Estimates, from a fitted model

Datasheet — SrUS4
ML-estimated enthalpy of formation ........ -1.76 eV/atom